Machine-learning estimates, not calculations

a film of body-centered cubic V(110) on CsCl-type TbMg(110) was studied in surrogate r²SCAN+rVV10, where its work of separation equals 2.83 J/m².
Within surrogate r²SCAN+rVV10, R-3c Zr3O(11-23) on Fm-3m Ag(111) is found to have a work of separation of 2.73 J/m².
Within surrogate r²SCAN+rVV10, a film of NaCl-type InTe(110) on cubic VN(100) is found to have a work of separation of 0.79 J/m².
a film of monoclinic Pt<sub>5</sub>Se<sub>4</sub>(001) on tetragonal CdSnP<sub>2</sub>(110) was studied in surrogate r²SCAN+rVV10 (remark: this method failed a lab check: work of separation), where its work of separation equals 0.92 J/m².
Within surrogate r²SCAN+rVV10, a film of cubic LaMg<sub>2</sub>(111) on tetragonal FePt(101) is found to have a work of separation of 3.15 J/m².
Within surrogate r²SCAN+rVV10, AgMg(110) on ZrSiO4(100) (zircon structure) (remark: this method failed a lab check: a work of adhesion's change between two substrates) is found to have a work of separation of 0.86 J/m².
Within surrogate r²SCAN+rVV10, a film of cubic PbF<sub>2</sub>(110) on orthorhombic Au<sub>2</sub>O<sub>3</sub>(110) is found to have a work of separation of 0.82 J/m².
a film of orthorhombic Nb<sub>5</sub>B<sub>6</sub>(010) on β-Li<sub>3</sub>Sb(100) was studied in surrogate r²SCAN+rVV10 (remark: this method failed a lab check: work of separation), where its work of separation equals 1.86 J/m².
Within surrogate r²SCAN+rVV10, I-42m Cu2CdSiTe4(001) on Immm Na2PtO2(001) is found to have a work of separation of 0.47 J/m².
Within surrogate r²SCAN+rVV10, a film of cubic ScPd<sub>3</sub>(111) on rhombohedral Y<sub>2</sub>C(0001) is found to have a work of separation of 3.14 J/m².
Cmcm CaAg(010) on R-3m RbTmO2(10-14) was studied in surrogate r²SCAN+rVV10 (remark: this method failed a lab check: work of separation), where its work of separation equals 0.93 J/m².
a film of D88 Ti<sub>5</sub>Si<sub>3</sub>(0001) on trigonal Ag<sub>2</sub>BaS<sub>2</sub>(0001) was studied in surrogate r²SCAN+rVV10 (remark: this method failed a lab check: work of separation), where its work of separation equals 2.51 J/m².